{"compound": "NiPd3Ti2", "space_group": "#99", "method": "ML-r²SCAN", "elastic modulus c12 [GPa]": 178}
{"compound": "YLiN2Ge4", "space_group": "#71", "method": "ML-r²SCAN", "reflectivity at the dip [%]": 36}
{"compound": "Cd3Mg8SrS12", "space_group": "#1", "method": "ML-r2SCAN+rVV10 shifted to the HSE06 gap", "estimated onset energy in excess of the band gap Eg [eV]": 0.10}
{"compound": "TiAs2O7", "space_group": "#4", "method": "ML-r2SCAN+U", "transverse wave speed cT [km s⁻¹]": 3.2}
{"compound": "Cd2CuIr2Zn9Ta6", "space_group": "#99", "method": "ML-r²SCAN", "ρ [g/cm3]": 13}
{"compound": "Ni4Au2In3", "space_group": "P-1", "method": "ML-r²SCAN", "R at λ = 550 nm [%]": 50}
{"compound": "GaPSe4", "space_group": "#23", "method": "ML-r2SCAN+rVV10", "effective hole mass along the crystallographic c axis [mₑ]": 1.2}
{"compound": "Al3Hf3Sr2Si2", "space_group": "#8", "method": "ML-r²SCAN", "total magnetic moment per atom [Bohr magnetons per atom]": 0.00}